ML-DD-r²SCANH with spin-orbit coupling predicts that ZnHfN2 (P3m1) has a predicted bandgap energy of 3.50 eV. ML-HSE06 gives monoclinic La4AgSe3 (P2/c) a predicted bandgap energy of 0.00 eV. ML-HSE06 gives monoclinic Ta2Ag3AsPtS9 (C2/m) a predicted bandgap energy of 0.53 eV. ML-HSE06 gives rhombohedral AcZrSi4Ni5Rh5 (R-3m) a predicted bandgap energy of 0.00 eV. ML-HSE06 predicts that monoclinic Rb2UBr6 (P21/c) has a predicted bandgap energy of 3.11 eV. ML-HSE06 gives monoclinic Sr8Mg5Bi2Si16O48 (C2) a predicted bandgap energy of 5.40 eV. ML-HSE06 gives orthorhombic SrCaCdAs2 (Cmc21) a predicted bandgap energy of 1.39 eV. ML-HSE06 gives tetragonal Sr2ZrF8 (I-42m) a predicted bandgap energy of 8.65 eV. ML-HSE06 gives HfTiIr2Sb2 (Pm) a predicted bandgap energy of 1.59 eV. ML-HSE06 gives LaB2O4Br (P-1) a predicted bandgap energy of 5.73 eV. ML-HSE06 predicts that trigonal KCaVCl6 (P-31c) has a predicted bandgap energy of 2.98 eV. ML-HSE06 predicts that rhombohedral TlLaSeS (R3m) has a predicted bandgap energy of 2.42 eV. ML-HSE06 gives K3BaRu2O6 (C2/m) a predicted bandgap energy of 1.49 eV. ML-HSE06 gives trigonal Sc2O2Se (P-3m1) a predicted bandgap energy of 2.10 eV. ML-HSE06 predicts that triclinic Mn2ZnSnS2O11 (P1) has a predicted bandgap energy of 3.50 eV. ML-HSE06 gives triclinic Bi6OsO12 (P-1) a predicted bandgap energy of 1.04 eV.